Estimates, from a fitted model

# ML-estimated C_11 [GPa]; ML-estimated mean atomic volume [Å³ per atom]
Ga0.91Sc0.09Sb is 84 28.4
GdPtPb is 160 22.9
In0.7Sc0.3HO2 is 199 10.04
NbMnV is 284 14.54
Ag0.8538Li0.0742Na2.07YCl6 is 36.3 25.2
bismuth monosulfide is 78 26.7
CsCdBi2F9 is 71 16.84
Ni2Mn1.44In0.56 (Fm-3m) is 149 13.52
Ir0.9Te0.1O2 is 359 11.02
HfFeAl4Ge2 is 202 16.84
Fe2.56Al0.234Ga0.026O4 is 299 10.24
CrGe2 is 211 14.39
Zr0.4Nb0.6B1.97 is 585 9.38
Au0.41Ni0.59 is 233 13.38
Cr1.4K3.6 is 10.6 50.2
CsYCdF6 is 73 17.63